Estimates for ideal, clean interfaces

Sr₃SnO(110) [Pm3̄m] on top of Co(101̄0) [P6₃/mmc] / estimated r2SCAN+rVV10 / work of separation 1.68 J/m²
Nb₅Se₄(100) [I4/m] on top of Re(101̄0) [P6₃/mmc] / estimated r2SCAN+rVV10 / work of separation 2 J/m²
Nb₅N₆(101̄0) [P6₃/mcm] on top of GeAsSe(001) [Pnna] / estimated r2SCAN+rVV10 (remark: this method failed a lab check: work of separation) / work of separation 1.66 J/m²
Be(0001) [P6₃/mmc] on top of Pd₂Ge(101̄0) [P6̄2m] / estimated r2SCAN+rVV10 / work of separation 2.98 J/m²
ZrB₂(101̄1) [P6/mmm] on top of CdSe(110) [F4̄3m] / estimated r2SCAN+rVV10 (remark: this method failed a lab check: work of separation) / work of separation 1.45 J/m²
TiRe(110) [Pm3̄m] on top of Co(110) [Fm3̄m] / estimated r2SCAN+rVV10 / work of separation 5.11 J/m²
YGe₃(001) [Cmcm] on top of SrZn₂P₂(0001) [P3̄m1] / estimated r2SCAN+rVV10 (remark: this method failed a lab check: work of separation) / work of separation 1.17 J/m²
VRh₃(110) [Pm3̄m] on top of TiRe(110) [Pm3̄m] / estimated r2SCAN+rVV10 / work of separation 5.06 J/m²
Mo₂N(001) [I4₁/amd] on top of PtAl(100) [P2₁3] / estimated r2SCAN+rVV10 / work of separation 2.79 J/m²
CuBS₂(101) [I4̄2d] on top of Gd₃BiO₃(001) [C2/m] / estimated r2SCAN+rVV10 / work of separation 1.11 J/m²
Pb(111) [Fm3̄m] on top of TiB₂(0001) [P6/mmm] / estimated r2SCAN+rVV10 / work of separation 2.93 J/m²
GaAs(111)A [F4̄3m] on top of Cs₂TeBr₆(111) [Fm3̄m] / estimated r2SCAN+rVV10 / work of separation 0.4 J/m²